# Values estimated by a neural network (not simulated directly)

Within ML-r2SCAN meta-GGA, Y35Ni2Pd3 intermetallic in No. 225 is found to have a B0 of 44 GPa.

Within ML-r2SCAN meta-GGA, the (211) face of ruthenium manganese silicide (Ru2MnSi) in No. 225 is found to have a surface formation energy of 2.7 J/m^2.

Within an ML model of a dielectric-dependent hybrid + spin-orbit coupling, β-Al0.75Ga1.25O3/β-Al0.5In0.5GaO3 on β-Al0.75In0.5Ga0.75O3(010) (remark: this method failed a lab check) is found to have a CBM of β-Al0.5In0.5GaO3 relative to β-Al0.75Ga1.25O3 of -0.8 eV.

Within ML-DD-RSH-CAM, Cu vacancy in Cu2ZnSnS4 in Pmn21 (remark: further charges may be stable) is found to have a (0/1-) CTL above the VBM of 0.2 eV.

Within ML-r2SCAN meta-GGA, the (109) face of Pt4W2Mo3 intermetallic in No. 139 is found to have a surface formation energy of 2.5 J/m^2.

Within ML-r2SCAN meta-GGA, niobium silver carbide (Nb5Ag3C2) in No. 63 is found to have an average linear thermal expansion coefficient at 300 K of 9 ×10⁻⁶ K⁻¹.

Within ML-r²SCAN+U+rVV10, the (310) surface of K2CoF5·H2O in Cmcm (from the bulk band edges) is found to have an ionization energy of 7.0 eV.

Within ML-r²SCAN with HSE06 band edges, Pt5Ga3 in contact with ZnO(0001) (remark: this method failed a lab check) is found to have an n-type Schottky barrier height of 0.2 eV.

Within ML-r2SCAN meta-GGA, Sn2AgGa intermetallic in No. 123 is found to have an electrical resistivity at 300 K of 14 μΩ·cm.

ZrGeTeSe3 in No. 36 was studied in ML-r²SCAN+rVV10, where its CBM effective mass equals 0.5 m₀.

Within ML-r²SCAN+rVV10, amorphous Si64B24H12 at 2.265 g/cm³ (remark: a learned potential made the glass) is found to have a Young modulus of 118 GPa.

PdSn2Co5In2Y5Ba in No. 139 was studied in ML-r2SCAN meta-GGA, where its G equals 37 GPa.

Within an ML model of a dielectric-dependent hybrid + spin-orbit coupling, the junction between PbZrO3 and PbSnO3 (substrate: Ba0.5Ca0.5TiO3(001)) (remark: this method failed a lab check) is found to have a VBM of PbZrO3 relative to PbSnO3 of 0.4 eV.

Within ML-r²SCAN, without spin-orbit coupling, over all directions, sodium mercury bismuth sulfide (NaHg2BiS4) in No. 121 is found to have a CBM effective mass of 0.27 m₀.

amorphous Sb23In5Ge6Se66 was studied in ML-r²SCAN+rVV10 (remark: a learned potential made the glass), where its density equals 5.0 g/cm^3.

Within ML-r²SCAN with HSE06 band edges, a tantalum vacancy in calcium rhodium tantalum oxide (Ca4RhTaO8) in No. 2 (at the allowed chemical potentials that minimize its formation energy) (remark: further charges may be stable) is found to have a formation energy for EF in the middle of the band gap of 0.7 eV.

SrLa2Hf6IrO16 in P-1 was studied in ML-r2SCAN meta-GGA, where its G equals 79 GPa.

Within ML-r²SCAN with HSE06 band edges, As on S's site in Cu3PS4 in Pmn21 (in the growth that favours it most) (remark: further charges may be stable) is found to have a formation energy for EF in the middle of the band gap of 0.8 eV.

Within ML-r²SCAN, averaged at 300 K, over all directions, InAg2BSe4 in No. 82 is found to have a mean hole effective mass mh* of 0.8 m₀.

monolayer MoSi2N4 on Cr(110) was studied in ML-r²SCAN+rVV10, where its ideal work of separation (unrelaxed) equals 1.0 J/m^2.

Within an ML model of a dielectric-dependent hybrid + spin-orbit coupling, the junction between PbZrxGe1−xO3 (x = 0.25) and PbTiO3 (substrate: LaSc0.75In0.25O3(001)) (remark: this method failed a lab check) is found to have a VBM of PbZr0.25Ge0.75O3 relative to PbTiO3 of -0.4 eV.

Within ML-HSE06 + spin-orbit coupling, the junction between AlxGa1−xP (x = 0.9375) and Si1−xGex (x = 0.875) (substrate: Si(001)) (remark: this method failed a lab check) is found to have a CBM of Si0.125Ge0.875 relative to Al0.9375Ga0.0625P of 0.4 eV.

Within ML-HSE06 + spin-orbit coupling, AlAs/Al0.375Ga0.625As0.5625Sb0.4375 on AlP(001) (remark: this method failed a lab check) is found to have a CBM of Al0.375Ga0.625As0.5625Sb0.4375 relative to AlAs of 0.2 eV.

Within ML-r2SCAN meta-GGA, Ga3Zn2BaSbO10 in No. 2 (temperature: 300) is found to have a lattice contribution to the thermal conductivity at 300 K (directional average, single isotope per element, r2SCAN + BTE) of 4 W/m·K.